Predictions of a model fitted to DFT for known or invented materials (not first-principles results)

ML-HSE06 with spin–orbit coupling run on In0.6875Ga0.3125As0.5Sb0.5/In0.125Ga0.875Sb, coherently strained to (001)-oriented GaSb (remark: this method failed a lab check) finished: conduction band offset E_c(In0.125Ga0.875Sb) − E_c(In0.6875Ga0.3125As0.5Sb0.5) = 0.5 eV
ML-HSE06 with spin–orbit coupling run on In0.4375Ga0.5625Sb/Al0.9375Ga0.0625Sb, coherently strained to (001)-oriented InP (remark: this method failed a lab check) finished: conduction band offset E_c(Al0.9375Ga0.0625Sb) − E_c(In0.4375Ga0.5625Sb) = 0.2 eV
ML-HSE06 with spin–orbit coupling run on In0.4375Ga0.5625As0.75P0.25/In0.1875Al0.8125As on AlAs(001) (remark: this method failed a lab check) finished: conduction band offset E_c(In0.1875Al0.8125As) − E_c(In0.4375Ga0.5625As0.75P0.25) = 0.4 eV
ML-HSE06 with spin–orbit coupling run on Al0.9375Ga0.0625Sb/Al0.5Ga0.5As0.375Sb0.625, coherently strained to (001)-oriented GaSb (remark: this method failed a lab check) finished: conduction band offset E_c(Al0.5Ga0.5As0.375Sb0.625) − E_c(Al0.9375Ga0.0625Sb) = -0.3 eV
ML-HSE06 with spin–orbit coupling run on In0.375Ga0.625As0.4375Sb0.5625/Zn0.125Cd0.25Mg0.625Se, coherently strained to (110)-oriented Cd0.125Mg0.875Se (remark: this method failed a lab check) finished: conduction band offset E_c(Zn0.125Cd0.25Mg0.625Se) − E_c(In0.375Ga0.625As0.4375Sb0.5625) = 0.3 eV
ML-HSE06 with spin–orbit coupling run on Mg0.3125Cd0.125Zn0.5625O/In0.375Al0.625N, coherently strained to (10−10)-oriented ZnO (remark: this method failed a lab check) finished: conduction band offset E_c(In0.375Al0.625N) − E_c(Mg0.3125Cd0.125Zn0.5625O) = -0.1 eV
ML-HSE06 with spin–orbit coupling run on Al0.1875Ga0.8125P/GaAs0.5P0.5, coherently strained to (110)-oriented GaAs (remark: this method failed a lab check) finished: conduction band offset E_c(GaAs0.5P0.5) − E_c(Al0.1875Ga0.8125P) = 0.1 eV
ML-HSE06 with spin–orbit coupling run on In0.3125Ga0.6875As/In0.0625Al0.9375As0.0625Sb0.9375, coherently strained to (001)-oriented InP (remark: this method failed a lab check) finished: conduction band offset E_c(In0.0625Al0.9375As0.0625Sb0.9375) − E_c(In0.3125Ga0.6875As) = 0.8 eV
ML-HSE06 with spin–orbit coupling run on In0.8125Al0.1875As/In0.25Al0.75As0.6875Sb0.3125, coherently strained to (001)-oriented GaSb (remark: this method failed a lab check) finished: conduction band offset E_c(In0.25Al0.75As0.6875Sb0.3125) − E_c(In0.8125Al0.1875As) = 0.8 eV
ML-HSE06 with spin–orbit coupling run on Al0.6875Ga0.3125N/In0.125Al0.625Ga0.25N, coherently strained to (10−10)-oriented AlN (remark: this method failed a lab check) finished: conduction band offset E_c(In0.125Al0.625Ga0.25N) − E_c(Al0.6875Ga0.3125N) = -0.6 eV
ML-HSE06 with spin–orbit coupling run on GaAs0.875P0.125/Zn0.875Mg0.125Se, coherently strained to (001)-oriented GaAs (remark: this method failed a lab check) finished: conduction band offset E_c(Zn0.875Mg0.125Se) − E_c(GaAs0.875P0.125) = 0.0 eV
ML-HSE06 with spin–orbit coupling run on In0.6875Al0.3125As/In0.125Al0.125Ga0.75Sb on InP(001) (remark: this method failed a lab check) finished: conduction band offset E_c(In0.125Al0.125Ga0.75Sb) − E_c(In0.6875Al0.3125As) = 0.6 eV
ML-HSE06 with spin–orbit coupling run on InP/In0.375Ga0.625P, coherently strained to (110)-oriented InP0.875Sb0.125 (remark: this method failed a lab check) finished: conduction band offset E_c(In0.375Ga0.625P) − E_c(InP) = -0.1 eV
ML-HSE06 with spin–orbit coupling run on AlAs/GaAs0.125P0.875 on GaAs(001) (remark: this method failed a lab check) finished: conduction band offset E_c(GaAs0.125P0.875) − E_c(AlAs) = 0.0 eV
ML-HSE06 with spin–orbit coupling run on In0.8125Al0.1875Sb/MgTe, coherently strained to (001)-oriented CdTe (remark: this method failed a lab check) finished: conduction band offset E_c(MgTe) − E_c(In0.8125Al0.1875Sb) = 1.1 eV
ML-HSE06 with spin–orbit coupling run on In0.125Ga0.875As/Si0.4375Ge0.5625, coherently strained to (001)-oriented GaAs (remark: this method failed a lab check) finished: conduction band offset E_c(Si0.4375Ge0.5625) − E_c(In0.125Ga0.875As) = 0.0 eV
ML-HSE06 with spin–orbit coupling run on Zn0.1875Cd0.8125Se/In0.75Al0.25As0.5P0.5, coherently strained to (001)-oriented In0.375Ga0.625As (remark: this method failed a lab check) finished: conduction band offset E_c(In0.75Al0.25As0.5P0.5) − E_c(Zn0.1875Cd0.8125Se) = 0.4 eV
ML-HSE06 with spin–orbit coupling run on In0.1875Ga0.8125As/Si0.9375Sn0.0625, coherently strained to (001)-oriented ZnSe (remark: this method failed a lab check) finished: conduction band offset E_c(Si0.9375Sn0.0625) − E_c(In0.1875Ga0.8125As) = -0.2 eV
ML-HSE06 with spin–orbit coupling run on Si0.75Ge0.25/AlAs0.5625Sb0.4375, coherently strained to (001)-oriented Si0.375Ge0.625 (remark: this method failed a lab check) finished: conduction band offset E_c(AlAs0.5625Sb0.4375) − E_c(Si0.75Ge0.25) = 0.3 eV
ML-HSE06 with spin–orbit coupling run on Si0.75Ge0.25/GaAs0.125Sb0.875, coherently strained to (001)-oriented In0.125Al0.875Sb (remark: this method failed a lab check) finished: conduction band offset E_c(GaAs0.125Sb0.875) − E_c(Si0.75Ge0.25) = 0.7 eV
ML-HSE06 with spin–orbit coupling run on GaP0.4375Sb0.5625/Cd0.5Mg0.5S0.4375Se0.5625, coherently strained to (001)-oriented GaAs (remark: this method failed a lab check) finished: conduction band offset E_c(Cd0.5Mg0.5S0.4375Se0.5625) − E_c(GaP0.4375Sb0.5625) = -0.4 eV
ML-HSE06 with spin–orbit coupling run on Al0.5Ga0.5As0.4375Sb0.5625/In0.25Al0.75As, coherently strained to (110)-oriented GaP0.25Sb0.75 (remark: this method failed a lab check) finished: conduction band offset E_c(In0.25Al0.75As) − E_c(Al0.5Ga0.5As0.4375Sb0.5625) = -0.2 eV
ML-HSE06 with spin–orbit coupling run on In0.5625Ga0.4375As/InSb on InP(001) (remark: this method failed a lab check) finished: conduction band offset E_c(InSb) − E_c(In0.5625Ga0.4375As) = 0.4 eV
ML-HSE06 with spin–orbit coupling run on Hg0.5625Zn0.4375S/In0.6875Al0.1875Ga0.125P, coherently strained to (001)-oriented Al0.125Ga0.875P (remark: this method failed a lab check) finished: conduction band offset E_c(In0.6875Al0.1875Ga0.125P) − E_c(Hg0.5625Zn0.4375S) = 0.8 eV
ML-HSE06 with spin–orbit coupling run on In0.9375Ga0.0625As0.6875P0.3125/Al0.125Ga0.875As0.375Sb0.625, coherently strained to (001)-oriented In0.8125Al0.1875As (remark: this method failed a lab check) finished: conduction band offset E_c(Al0.125Ga0.875As0.375Sb0.625) − E_c(In0.9375Ga0.0625As0.6875P0.3125) = 0.6 eV
ML-HSE06 with spin–orbit coupling run on AlAs0.0625Sb0.9375/In0.5625Al0.4375Sb on In0.5625Al0.4375As0.3125Sb0.6875(001) (remark: this method failed a lab check) finished: conduction band offset E_c(In0.5625Al0.4375Sb) − E_c(AlAs0.0625Sb0.9375) = -0.1 eV
ML-HSE06 with spin–orbit coupling run on In0.75Ga0.25As/GaAs0.5Sb0.5 on AlAs(110) (remark: this method failed a lab check) finished: conduction band offset E_c(GaAs0.5Sb0.5) − E_c(In0.75Ga0.25As) = 0.6 eV
ML-HSE06 with spin–orbit coupling run on In0.5625Al0.4375As0.25P0.75/AlAs0.375Sb0.625, coherently strained to (001)-oriented InP (remark: this method failed a lab check) finished: conduction band offset E_c(AlAs0.375Sb0.625) − E_c(In0.5625Al0.4375As0.25P0.75) = 0.2 eV
ML-HSE06 with spin–orbit coupling run on In0.125Ga0.875Sb/In0.5625Al0.25Ga0.1875As, coherently strained to (001)-oriented GaSb (remark: this method failed a lab check) finished: conduction band offset E_c(In0.5625Al0.25Ga0.1875As) − E_c(In0.125Ga0.875Sb) = -0.5 eV
ML-HSE06 with spin–orbit coupling run on Ge/Si0.78125Ge0.15625Sn0.0625, coherently strained to (001)-oriented Si0.75Ge0.25 (remark: this method failed a lab check) finished: conduction band offset E_c(Si0.78125Ge0.15625Sn0.0625) − E_c(Ge) = -0.4 eV
ML-HSE06 with spin–orbit coupling run on AlP/Zn0.4375Cd0.5625Se, coherently strained to (001)-oriented GaAs (remark: this method failed a lab check) finished: conduction band offset E_c(Zn0.4375Cd0.5625Se) − E_c(AlP) = -0.2 eV
ML-HSE06 with spin–orbit coupling run on In0.5625Ga0.4375As/Al0.5625Ga0.4375As, coherently strained to (001)-oriented AlP0.8125Sb0.1875 (remark: this method failed a lab check) finished: conduction band offset E_c(Al0.5625Ga0.4375As) − E_c(In0.5625Ga0.4375As) = 0.7 eV